At the ML-r²SCAN level, glassy Fe<sub>48</sub>Sr<sub>26</sub>W<sub>21</sub>Nb<sub>5</sub> (at.%) (remark: a learned potential made the glass; the modulus is about 15% above a fully relaxed glass's) shows a Young's modulus of 48.2 GPa.

According to ML-r2SCAN+rVV10, (SiO<sub>2</sub>)<sub>0.602</sub>(In<sub>2</sub>O<sub>3</sub>)<sub>0.136</sub>(HfO<sub>2</sub>)<sub>0.159</sub>(ZnO)<sub>0.102</sub> glass (remark: a learned potential made the glass) has a Young's modulus of 84 GPa.

According to ML-r2SCAN+rVV10, amorphous Zr79Sc21 oxide (remark: a learned potential made the glass) has a Young's modulus of 141 GPa.

According to ML-r2SCAN+rVV10, As<sub>15</sub>Sb<sub>12</sub>Se<sub>73</sub> glass (at.%) (remark: a learned potential made the glass) has a Young's modulus of 15.2 GPa.

At the ML-r2SCAN+rVV10 level, (SnO<sub>2</sub>)<sub>0.68</sub>(MgO)<sub>0.32</sub> glass (remark: a learned potential made the glass) shows a Young's modulus of 130 GPa.

At the ML-r2SCAN+rVV10 level, (TiO<sub>2</sub>)<sub>0.69</sub>(HfO<sub>2</sub>)<sub>0.31</sub> glass (remark: a learned potential made the glass) shows a Young's modulus of 132 GPa.

According to ML-r2SCAN+rVV10, ZnO–In<sub>2</sub>O<sub>3</sub>–SnO<sub>2</sub> glass (52.8 mol% ZnO, 22.7 mol% In<sub>2</sub>O<sub>3</sub>, 24.5 mol% SnO<sub>2</sub>) (remark: a learned potential made the glass) has a Young's modulus of 108 GPa.

According to ML-r2SCAN+rVV10, (Ta<sub>2</sub>O<sub>5</sub>)<sub>0.562</sub>(TiO<sub>2</sub>)<sub>0.344</sub>(HfO<sub>2</sub>)<sub>0.094</sub> glass (remark: a learned potential made the glass) has a Young's modulus of 98 GPa.

According to ML-r2SCAN+rVV10, Ge<sub>18</sub>Se<sub>59</sub>S<sub>23</sub> glass (at.%) (remark: a learned potential made the glass) has a Young's modulus of 11.8 GPa.

At the ML-r2SCAN+rVV10 level, La<sub>28</sub>Sb<sub>8</sub>Te<sub>64</sub> glass (at.%) (remark: a learned potential made the glass) shows a Young's modulus of 32.0 GPa.

According to ML-r2SCAN+rVV10, (SnO<sub>2</sub>)<sub>0.929</sub>(ZnO)<sub>0.051</sub>(Al<sub>2</sub>O<sub>3</sub>)<sub>0.02</sub> glass (remark: a learned potential made the glass) has a Young's modulus of 129 GPa.

According to ML-r²SCAN, glassy Mo<sub>56</sub>W<sub>44</sub> (at.%) (remark: a learned potential made the glass; the modulus is about 15% above a fully relaxed glass's) has a Young's modulus of 196 GPa.